ML-r2SCAN+rVV10 with HSE06 band edges gives a P6$_{3}$/mmc Zr(10$\bar{1}$0) contact to P4mm PbTiO$_{3}$(100) (remark: this method failed a lab check) an E$_{c}$ − E$_{F}$ at the interface of 0.21 eV.
ML-r2SCAN meta-GGA gives La1 N6 Ta3 in #11 a predicted E$_{gap}$ of 0.77 eV.
ML-r2SCAN meta-GGA gives B14 Ge8 Nb5 Ta2 W35 in #139 a modulus of elasticity in shear of 166 GPa.
ML-HSE06 + spin-orbit coupling predicts that Al0.25Ga0.75As0.375P0.625/Al0.3125Ga0.6875P on GaAs(001) (remark: this method failed a lab check) has a valence band step from Al$_{0.3125}$Ga$_{0.6875}$P to Al$_{0.25}$Ga$_{0.75}$As$_{0.375}$P$_{0.625}$ of 0.15 eV.
ML-HSE06 hybrid DFT predicts that a (100) slab of Ca1 Se1 in #225 (from the bulk band edges) has an ionization energy of 5.19 eV.
ML-r2SCAN meta-GGA gives the (010) surface of Cu2ZnGeSe2S2 in Pmn21 a γ$_{surf}$ of 0.26 J m-2.
ML-r2SCAN+rVV10 with HSE06 band edges gives 1L-SnSe in contact with Ni(100) (remark: this method failed a lab check) an E$_{c}$ − E$_{F}$ at the interface of 0.52 eV.
ML-r2SCAN+rVV10 predicts that a-Zn$_{0.52}$Sn$_{0.36}$Zr$_{0.12}$O$_{1.48}$ (remark: a learned potential made the glass) has a per-atom formation energy of -1.94 eV atom⁻¹.
ML-r2SCAN+rVV10 with HSE06 band edges predicts that 1L-Bi$_{2}$Se$_{3}$ in contact with Ti$_{3}$C$_{2}$Cl$_{2}$ (remark: this method failed a lab check) has an E$_{c}$ − E$_{F}$ at the interface of -0.62 eV.
ML-r2SCAN+rVV10 with HSE06 band edges predicts that Pnma BaCeO$_{3}$(001) on P2$_{1}$/m TiS$_{3}$(001) has a valence band step from TiS$_{3}$ to BaCeO$_{3}$ of -0.35 eV.
ML-r2SCAN+rVV10 gives 2L-NiF(OH) (remark: this method failed a lab check) a work of adhesion (W$_{ad}$) of 0.713 J m-2.
ML-DD-RSH-CAM with spin-orbit coupling predicts that Cd1 Li3 O5 Sb1 in #2 has a predicted E$_{gap}$ of 5.55 eV.
ML-r2SCAN meta-GGA gives PHS2 in Pna21 an ε$_{elec}$ from r2SCAN of 4.28.
ML-r2SCAN meta-GGA predicts that the (131) surface of NaLu7V7O28(ClO4) in Fmm2 has a γ$_{surf}$ of 0.75 J m-2.
ML-r2SCAN meta-GGA predicts that B2 Na1 in #191 has a ρ(300 K) of 11.9 micro-ohm cm.
ML-r2SCAN meta-GGA predicts that C6 Cs2 N6 Na1 Si1 in #1 has a m$_{h}$* of 10.9 m_e.
ML-HSE06 hybrid DFT predicts that Te13 Tm6 Zn4 in #217 (remark: 4f levels left out) has a predicted E$_{gap}$ of 1.41 eV.
ML-r2SCAN+rVV10 gives a-Ge$_{0.46}$As$_{0.35}$Se$_{0.19}$ (remark: a learned potential made the glass) a per-atom formation energy of 0.04 eV atom⁻¹.
ML-r2SCAN+rVV10 predicts that a-Si$_{0.57}$Sb$_{0.25}$Nb$_{0.18}$ (remark: a learned potential made the glass) has a per-atom formation energy of 0.14 eV atom⁻¹.
ML-r2SCAN+U predicts that Ag1 Cd2 Co1 F8 in #65 has a free-carrier plasma frequency of 0.79 eV.
ML-r2SCAN meta-GGA predicts that the neutral Al vacancy in Al1 Cu5 Sr2 in #63 (Al-rich) has a formation energy of 1.44 eV.
ML-r2SCAN+rVV10 predicts that AlTl3Fe6Te9O5 in C2/m has a free-carrier plasma frequency of 1.27 eV.
an ML model of a dielectric-dependent hybrid + spin-orbit coupling predicts that β-Ga2O3/β-Al1.25Ga0.75O3 on β-Al0.25In0.25Ga1.5O3(001) (remark: this method failed a lab check) has a valence band step from β-Al$_{1.25}$Ga$_{0.75}$O$_{3}$ to β-Ga$_{2}$O$_{3}$ of 0.20 eV.
ML-r2SCAN meta-GGA predicts that the neutral Ca vacancy in Bi1 Ca2 Rh2 in #71 (Ca-rich) has a formation energy of 2.57 eV.
ML-r2SCAN meta-GGA predicts that ZrB$_{2}$ on top of InAlP$_{2}$(110) has an interfacial energy σ of 1.49 J m-2.
ML-r2SCAN+U+rVV10 gives Cl11 K1 Ti4 in #2 an electron band mass of 11.4 m_e.
ML-r2SCAN+rVV10 predicts that Pnnm FeAs2(010) on I-42d CuPN2(100) (remark: this method failed a lab check) has an ideal work of separation (W$_{sep}$) of 1.60 J m-2.
ML-r2SCAN+rVV10 with HSE06 band edges gives 1L-PtSe$_{2}$ in contact with PdTe$_{2}$ (remark: this method failed a lab check) an E$_{c}$ − E$_{F}$ at the interface of 0.75 eV.
ML-r2SCAN meta-GGA predicts that ScCuAg2 in I-4m2 has a modulus of elasticity in shear of 33.8 GPa.
ML-r2SCAN+rVV10 gives a (211) slab of Au10 Cs6 Ge1 In2 in #215 a γ$_{surf}$ of 0.41 J m-2.
ML-r2SCAN with hybrid band edges predicts that 4H-SiC with an Al$_{0.8}$Ba$_{0.2}$O$_{0.85}$N$_{0.37}$ overlayer (remark: a learned potential made the glass; this method failed a lab check) has an electron barrier height of 0.59 eV.
ML-r2SCAN with HSE06's shift predicts that a-Ta$_{0.54}$Al$_{0.46}$O$_{2.04}$ (remark: a learned potential made the glass; this method failed a lab check) has a predicted optical band gap E$_{g}$ from the Tauc plot of 4.88 eV.